To the reader: each result here is what a machine-learned model estimates the named functional would give, not a calculation or measurement. Some random noise has been added.

With exchange and correlation described by ML-estimated HSE06, the complex binding energy (positive = bound) for neutral pair from neutral constituents for a bismuth–nitrogen defect pair (Bi<sub>Te</sub>–N<sub>i</sub>) in cubic cadmium telluride is 1.27 eV.
The table lists the ML-estimated HSE06 binding energy (positive if they attract) (between neutral defects) for a defect pair of a nickel interstitial and a fluorine interstitial in 2H-WSe₂ as about 1.1 eV.
The ML-estimated HSE06 value of the pairing energy (positive means attraction) for neutral pair from neutral constituents for the Se_O–Ti_i center in anatase TiO2 is 0.1 eV.
ML-estimated HSE06 complex binding energy for neutral pair from neutral constituents (positive if bound) for a defect pair of nickel at an interstitial site and a copper substitutional on indium in bixbyite indium(III) oxide: about 3.1 eV.
Our ML-estimated HSE06 estimate of the binding energy (positive if they attract) (between neutral defects) for a nearest-neighbor Te_O–Al_i pair in α-tin(II) oxide is about -1.22 eV.
ML-estimated HSE06 | the V_S defect next to Ca occupying one W site in ML WS2 | neutral binding energy (referenced to the two isolated neutral defects, positive if pairing is favoured) | about 1.51 eV
What does ML-estimated HSE06 give for the neutral complex binding energy of a pair of adjacent defects in ML MoTe2 comprising an extra Ni atom on the monolayer and an adsorbed Ru atom? 0.9 eV.
The ML-estimated HSE06 result for the binding energy (neutral pair from neutral constituents, positive = bound) of vanadium at an interstitial site next to a Te dopant on an O site in α-stannous oxide (P4/nmm) is about -0.8 eV.
System: an interstitial zirconium atom complexed with an interstitial palladium atom in zinc telluride (ZnTe) (F-43m, cubic); functional: ML-estimated HSE06; binding energy (positive if they attract) (between neutral defects): 1.5 eV.
Turning to a Zn vacancy paired with a Ca atom occupying a Ga lattice site in InGaZnO4 (indium gallium zinc oxide) (P2/m, an ordered alloy), the ML-estimated HSE06 binding energy of the complex for neutral defects (isolated defects minus complex) amounts to -0.5 eV.
Our ML-estimated HSE06 estimate of the binding energy (positive if they attract) (between neutral defects) for a pair made of arsenic at the oxygen position and interstitial chromium in beta-Ga2O3 (C2/m, No. 12) is 2.0 eV.
The ML-estimated HSE06 functional places the pair binding energy for Cu occupying one W site with Br on the S sublattice as its nearest neighbour in ML WS2 (remark: all defects neutral) at 2.7 eV.
For reference, the ML-estimated HSE06 binding energy Eb (neutral pair from neutral constituents, isolated defects minus complex) for Moᵢ–Agᵢ in α-quartz GeO₂ (#152) is -0.1 eV.
Question: For the Cr_i–Cl_N pair in hexagonal BN, what is the binding energy for neutral pair from neutral constituents (positive = bound) in ML-estimated HSE06? Answer: 2.7 eV.
Going by ML-estimated HSE06, the Eb (neutral pair from neutral constituents, positive if bound) for the complex formed by O at the As position and Ag at the Ga position (O(As)–Ag(Ga)) in zinc-blende GaAs (F-43m) should be about 1.9 eV.
Checked the ML-estimated HSE06 pairing energy (neutral pair from neutral constituents, energy cost of separating the pair) for a Bi–Al defect pair (Bi_O–Alᵢ) in monoclinic InGaZnO₄ (P2/m, #10, alloy in an ordered configuration) and got about 1.1 eV.
Estimated binding energy (positive if they attract) (between neutral defects) for a nearest-neighbor S(O)–S(O) pair in θ-aluminum oxide (#12) (ML-estimated HSE06): -1.5 eV.
Here the association energy (energy released on pairing) for neutral defects for the (B_Zr + Ba_Zr) complex in monoclinic zirconia is given by ML-estimated HSE06 as 0.71 eV.
